Crystal, Space group, Method, TD [K]
MnPtAl, P6₃/mmc, ML-DFT-r2SCAN, 310
Ti₃Bi₂Sb(PO₄)₆, R3, ML-r²SCAN+U, 416
Sc₄InTeSe₂, P2/m, ML-DFT-r2SCAN, 314
SrCrPoO6, P-31c, ML-DFT-r2SCAN, 346
KYCl₂O₇, P2₁/c, ML-DFT-r2SCAN, 305
Li₄Mg₆Sn₃W₄O₂₃, Pnma, ML-DFT-r2SCAN, 433
SnLa2BeO5, P21/c, ML-DFT-r2SCAN, 381
La₃AgSn₃, C2/m, ML-DFT-r2SCAN, 232
Co₂NiGe₂, Pmma, ML-DFT-r2SCAN, 481
K3MgV2F9, C2/c, ML-r²SCAN+U, 449
Ca₆Mg₁₁V₈Ni₃O₃₄, C2/m, ML-r²SCAN+U, 699
Sr₃Ga₂PtO₉, P-3m1, ML-r²SCAN+U, 498
PrCoB, P4/nmm, ML-r²SCAN+rVV10, 342
Ba₁₂InAgN₃, C2/m, ML-r²SCAN+rVV10, 111
Sr₂NiSnO₆, P4/mmm, ML-r²SCAN+U, 548
Ba4ZrZn5, P4/mmm, ML-DFT-r2SCAN, 197
Zr₄Nb₂Co₃Si₅Pt₄, Ibam, ML-DFT-r2SCAN, 425
BaCa2Au4, Immm, ML-DFT-r2SCAN, 168
Hf₂RuBi₂, I4/mmm, ML-DFT-r2SCAN, 154
Sc6TiSe8, Fm-3m, ML-DFT-r2SCAN, 371
BiMoO₄, Cmcm, ML-r²SCAN+rVV10, 382
C₁₀H₈Cl₂Cu₂N₂, P2₁/c, ML-r²SCAN+rVV10, 249
RbNiH₃, Pm-3m, ML-DFT-r2SCAN, 457
Bi₂FeScO₆, Pc, ML-r²SCAN+U+rVV10, 350
Pd₅TlGe, P4/mmm, ML-DFT-r2SCAN, 274
TaNi₅Ag₄, P4/mmm, ML-DFT-r2SCAN, 305
Nb₂PdSe₄S₂, C2/m, ML-r²SCAN+rVV10, 239
ordered Zr₀.₂₅Ti₀.₇₅, P6₃/mmc, ML-DFT-r2SCAN, 364
HfNb3C2As2, P3m1, ML-DFT-r2SCAN, 525
RaAgMoSO8, C2/m, ML-DFT-r2SCAN, 297
ordered CoPtAs₀.₅P₀.₅, P4mm, ML-DFT-r2SCAN, 298
Mo8Ga, I4/mmm, ML-DFT-r2SCAN, 446